Estimated by a model fitted to DFT

Within ML-predicted r2SCAN+rVV10, HfRu(111) on top of PdSb2(111) is found to have a separation work of 3.88 J/m2.

ZrMo2(100) on top of Hf(0001) was studied in ML-predicted r2SCAN+rVV10, where its separation work equals 4.19 J/m2.

Within ML-predicted r2SCAN+rVV10, F-43m SiC(110) on R-3m KErTe2(10-14) is found to have a separation work of 1.23 J/m2.

Within ML-predicted r2SCAN+rVV10, Fm-3m Rh(111) on Fddd TiSi2(010) is found to have a separation work of 4.6 J/m2.